Estimates for ideal, clean interfaces

According to ML-r2SCAN+rVV10, tetragonal BaTiO₃(110) grown on InGaP₂(001) [zincblende (100)] has a W_sep of 1.05 J/m2. At the ML-r2SCAN+rVV10 level, Ba₂CaWO₆(110) grown on NaBr(100) shows a W_sep of 0.73 J/m2. According to ML-r2SCAN+rVV10, HfB₂(112̄0) grown on Si₂N₂O(110) (remark: this method failed a lab check: work of separation) has a W_sep of 2.65 J/m2. At the ML-r2SCAN+rVV10 level, Fm-3m RaF2(111) on P21/m PbTi3O7(001) shows a W_sep of 1.72 J/m2.